| formula | space group | method | result |
|---|---|---|---|
| Ba4RaSr7F24 | P-1 | ML-HSE06 hybrid DFT | electronic part of the polarisability (α$_{el}$) 40.8 Å³ per formula unit |
| Li$_{6}$Zn$_{5}$SnSb$_{4}$ | I-4, tetragonal | ML-r²SCAN+rVV10 | net spin moment 0.000 μB/atom |